# Machine-learning estimates for real and hypothetical materials (not first-principles results)

## GaSe [R3m], N on Se's site
ML-r²SCAN+rVV10 with HSE06 band edges results
remark: further charges may be stable
transition level above valence band (0/-1): 0.2 eV

## AgP15 [P-1], Si_P center
ML-hybrid DFT (HSE06) results
remark: further charges may be stable
transition level above valence band (0/-1): 0.7 eV

## Cu2CdGeTeSe3 [Cm], N on Te's site
ML-hybrid DFT (HSE06) results
remark: further charges may be stable
transition level above valence band (0/-1): 0.0 eV

## Ba6CeO8 [Fm-3m], Ga_Ce center
ML-r²SCAN+rVV10 with HSE06 band edges results
remark: further charges may be stable
transition level above valence band (0/-1): 1.2 eV

## HgSe [P3221], Li_Hg center
ML-r²SCAN+rVV10 with HSE06 band edges results
remark: further charges may be stable
transition level above valence band (0/-1): 0.2 eV

## AsIn2P [P-4m2], Y_In center
ML-DD-RSH-CAM results
remark: further charges may be stable
transition level above valence band (0/-1): 1.5 eV

## As2O6Sr [C2/c], K_Sr center
ML-r²SCAN with HSE06 band edges results
remark: further charges may be stable
transition level above valence band (0/-1): 1.5 eV

## S2Si [P21/c], N_S center
ML-hybrid DFT (HSE06) results
remark: further charges may be stable
transition level above valence band (0/-1): 1.2 eV

## CdAlAsTe [R3m], Ca on Cd's site
ML-r²SCAN+rVV10 with HSE06 band edges results
remark: further charges may be stable
transition level above valence band (0/-1): 1.7 eV

## CaN6 [Fddd], C_N center
ML-DD-RSH-CAM results
remark: further charges may be stable
transition level above valence band (0/-1): 3.0 eV

## Cu2HfMnS4 [I-42m], Va_Hf center
ML-DD-RSH-CAM results
remark: further charges may be stable
transition level above valence band (0/-1): 1.3 eV

## Tm2CaO4 [#63], iron-for-thulium substitution
ML-r²SCAN with HSE06 band edges results
remark: further charges may be stable; 4f levels left out
transition level above valence band (0/-1): 3.0 eV